Estimates for ideal, clean interfaces

Task: estimate the surrogate r²SCAN+rVV10 result for the RuAl (110)/Sn-terminated Zr2SnC (0001) interface (remark: this method has passed no lab check, and failed one on pairs that react).
Answer: work of separation (WoS) 3.3 J/m^2

Q: What does surrogate r²SCAN+rVV10 give for a film of cubic KBr (100) on cubic SnTe (100)?
A: The work of interfacial separation is 0.3 J/m^2.

Q: What does surrogate r²SCAN+rVV10 give for a film of orthorhombic Ru4Si3 (001) on orthorhombic SrCaGe (001) (remark: this method failed a lab check: work of separation)?
A: The work of interfacial separation is 2 J/m^2.

Task: estimate the surrogate r²SCAN+rVV10 result for a film of α-W (110) on orthorhombic GeSe (001) (remark: this method failed a lab check: work of separation).
Answer: work of interfacial separation 2.4 J/m^2

Task: estimate the surrogate r²SCAN+rVV10 result for a film of cubic Nb3Sn (100) on tetragonal V8N (110).
Answer: work of interfacial separation 4.4 J/m^2

Task: estimate the surrogate r²SCAN+rVV10 result for Fd-3m PrPt2(100) on Aem2 Bi2TeO5(100) (remark: this method failed a lab check: work of separation).
Answer: work of interfacial separation 2.3 J/m^2

Q: What does surrogate r²SCAN+rVV10 give for a film of hexagonal C (0001) on L12 TmIn3 (100)?
A: The work of interfacial separation is 0.8 J/m^2.

Q: What does surrogate r²SCAN+rVV10 give for a film of α-W (111) on rhombohedral La2GeI2 (0001) (remark: this method failed a lab check: work of separation)?
A: The work of interfacial separation is 0.8 J/m^2.

Q: What does surrogate r²SCAN+rVV10 give for a film of CsCl-type ErMg (111) on hexagonal Ta3AlC2 (0001)?
A: The work of interfacial separation is 3.7 J/m^2.

Task: estimate the surrogate r²SCAN+rVV10 result for Fmmm Rb2P3(001) on I4/mmm CaO2(001).
Answer: work of interfacial separation 0.4 J/m^2

Q: What does surrogate r²SCAN+rVV10 give for a film of cubic ZrRh3 (100) on tetragonal W2B (001)?
A: The work of interfacial separation is 6.5 J/m^2.

Q: What does surrogate r²SCAN+rVV10 give for a film of Td-TaIrTe4 (001) on tetragonal CoPt (100)?
A: The work of interfacial separation is 1.6 J/m^2.

Q: What does surrogate r²SCAN+rVV10 give for a film of tetragonal ZnF2 (110) on cubic Na2S (110)?
A: The work of interfacial separation is 1.3 J/m^2.

Q: What does surrogate r²SCAN+rVV10 give for P-3m1 Ge2As2Te5(0001) on P63/mmc SrCuAs(0001)?
A: The work of interfacial separation is 0.9 J/m^2.

Task: estimate the surrogate r²SCAN+rVV10 result for the RuAl (110)/C54-type TiSi2 (111) interface (remark: this method has passed no lab check, and failed one on pairs that react).
Answer: work of separation (WoS) 3.6 J/m^2

Task: estimate the surrogate r²SCAN+rVV10 result for P63/mmc AuSn(10-10) on Pnma SrSnO3(010) (remark: this method failed a lab check: work of separation).
Answer: work of interfacial separation 1.2 J/m^2

Task: estimate the surrogate r²SCAN+rVV10 result for Im-3m Nb(100) on Fm-3m NbC(100).
Answer: work of interfacial separation 4.8 J/m^2

Task: estimate the surrogate r²SCAN+rVV10 result for a film of orthorhombic Ba2ZnAs2 (010) on monoclinic V2O5 (001).
Answer: work of interfacial separation 1.5 J/m^2

Task: estimate the surrogate r²SCAN+rVV10 result for a film of orthorhombic BaAg2 (112) on tetragonal CuGaS2 (110) (remark: this method failed a lab check: work of separation).
Answer: work of interfacial separation 1.3 J/m^2

Q: What does surrogate r²SCAN+rVV10 give for a film of cubic SrTl (110) on ferroelectric orthorhombic HfO2 (110) (remark: this method failed a lab check: work of separation)?
A: The work of interfacial separation is 1.4 J/m^2.

Q: What does surrogate r²SCAN+rVV10 give for a film of orthorhombic LiC (011) on cubic NaBr (100)?
A: The work of interfacial separation is 0.3 J/m^2.

Task: estimate the surrogate r²SCAN+rVV10 result for a film of cubic BeSe (110) on cubic PbTe (110).
Answer: work of interfacial separation 0.3 J/m^2

Task: estimate the surrogate r²SCAN+rVV10 result for a film of hexagonal WN (0001) on tetragonal NbP (001).
Answer: work of interfacial separation 5.7 J/m^2

Q: What does surrogate r²SCAN+rVV10 give for a film of tetragonal Y2BiO2 (103) on tetragonal Sm2O2Te (103) (remark: this method failed a lab check: work of separation)?
A: The work of interfacial separation is 1.6 J/m^2.

Q: What does surrogate r²SCAN+rVV10 give for a film of cubic BaNbO3 (100) on cubic SiC2N4 (100) (remark: this method failed a lab check: work of separation)?
A: The work of interfacial separation is 1.6 J/m^2.

Q: What does surrogate r²SCAN+rVV10 give for a film of cubic BaNbO3 (100) on hexagonal WSe2 (0001) (remark: this method failed a lab check: work of separation)?
A: The work of interfacial separation is 1 J/m^2.

Q: What does surrogate r²SCAN+rVV10 give for the RuAl (110)/CoSi2 (111) interface (remark: this method has passed no lab check, and failed one on pairs that react)?
A: The work of separation (WoS) is 3.9 J/m^2.

Q: What does surrogate r²SCAN+rVV10 give for a film of hexagonal PtSb (10-10) on tetragonal BaNb4O6 (001)?
A: The work of interfacial separation is 0.9 J/m^2.

Task: estimate the surrogate r²SCAN+rVV10 result for a film of hexagonal Co (0001) on cubic ZrIr3 (111).
Answer: work of interfacial separation 4.5 J/m^2

Task: estimate the surrogate r²SCAN+rVV10 result for a film of monoclinic Nb2Se (001) on tetragonal Ta2Se (001).
Answer: work of interfacial separation 0.7 J/m^2

Q: What does surrogate r²SCAN+rVV10 give for the Cr (110)/Sb2O3 (100) interface (remark: this method failed a lab check: a work of adhesion's change between two substrates)?
A: The work of separation (WoS) is 0.9 J/m^2.

Q: What does surrogate r²SCAN+rVV10 give for the Pd (001)/N-terminated tungsten carbide-type TaN (10−12) interface (remark: this method has passed no lab check, and failed one on pairs that react)?
A: The work of separation (WoS) is 2.4 J/m^2.